Machine-learning estimates, not calculations

| compound | functional | remark | work of separation [J m⁻²] |
|---|---|---|---|
| B2 ThTe(110)/cubic RbCl(110) | ML-estimated r2SCAN+rVV10 | this method failed a lab check: work of separation | 0.5 |
| trigonal Sb2Te(0001)/orthorhombic Zr2Se(100) | ML-estimated r2SCAN+rVV10 | - | 1.4 |
| P41212 SiO2(001) on Pnma Sr2Ge(100) | ML-estimated r2SCAN+rVV10 | - | 2.6 |
| monoclinic HfS3(001)/tetragonal BaTiO3(110) | ML-estimated r2SCAN+rVV10 | - | 0.3 |
| Fm-3m ErSb(100) on F-43m BeSe(110) | ML-estimated r2SCAN+rVV10 | this method failed a lab check: work of separation | 0.4 |
| pyrochlore Bi2Ru2O7(111)/Mn5Si3-type Ti5Si3(0001) | ML-estimated r2SCAN+rVV10 | - | 4.9 |
| I-42m Cu2CdGeTe4(001) on I-43m Ca4Al6O13(100) | ML-estimated r2SCAN+rVV10 | - | 0.5 |
| Cu3Au(111) on top of FeSi-type CoSi(001) | ML-estimated r2SCAN+rVV10 | this method has passed no lab check, and failed one on pairs that react | 2.9 |
| trigonal La2O3(0001)/trigonal Ho2O2Se(0001) | ML-estimated r2SCAN+rVV10 | - | 2 |
| tetragonal Ba2CaWO6(110)/cubic CdS(100) | ML-estimated r2SCAN+rVV10 | - | 1.2 |
| hexagonal PdTe(10-10)/orthorhombic SiS2(010) | ML-estimated r2SCAN+rVV10 | this method failed a lab check: work of separation | 0.2 |
| I4/mmm TiGa3(001) on P-31m BaSb2O6(10-12) | ML-estimated r2SCAN+rVV10 | this method failed a lab check: work of separation | 2.2 |
| cubic SrTl(111)/body-centered cubic Li(110) | ML-estimated r2SCAN+rVV10 | - | 1.2 |
| hexagonal Ru(0001)/hexagonal NiSb(10-10) | ML-estimated r2SCAN+rVV10 | - | 2.5 |
| Pnma PtSi(100) on Fm-3m YP(100) | ML-estimated r2SCAN+rVV10 | - | 1.6 |
| D0a Cu3Al(021)/monoclinic NdPO4(010) | ML-estimated r2SCAN+rVV10 | this method failed a lab check: work of separation | 0.7 |